# ML estimates for materials that may not exist (not first-principles results)

* Zr<sub>2</sub>MoCo in No. 225, (110) slab: ML-r2SCAN energy of sulfur adsorption with the regularized-restored SCAN (r²SCAN) functional -3.63 eV
* Y3Zn2N4 in R-3m, (0001) surface: an ML model of the study of adsorption in HSE06 (starting from r²SCAN's structures) DFT-HSE06 adsorption energy of atomic fluorine -0.96 eV
* SrLa<sub>2</sub>Ga<sub>4</sub> in No. 71, (015) slab: ML-r2SCAN H<sub>2</sub>O adsorption energy using the regularized-restored SCAN (r²SCAN) functional -0.80 eV
* Mo<sub>3</sub>W in No. 63, (021) slab: ML-r2SCAN OH adsorption energy using the regularized-restored SCAN (r²SCAN) functional -1.64 eV